Approximate values from a learned model for possibly hypothetical materials.

amorphous Fe37Y10B53
functional: ML-r2SCAN
remark: a learned potential made the glass
energy of formation ΔE_f: -0.09 eV/atom

HfTaB3 (Cmcm)
functional: ML-r2SCAN+rVV10
ΔE_f: -1.00 eV/atom

Co7Sn3 (P63mc)
functional: ML-r2SCAN, quasi-harmonic to first order
r2SCAN-calculated average linear thermal expansivity at T = 300 K: 16.0 ppm/°C

KBiSe2 (R-3m), Bi antisite on the K site
functional: ML-HSE06
remark: further charges may be stable
ε(0/+1) − E_v: 1.74 eV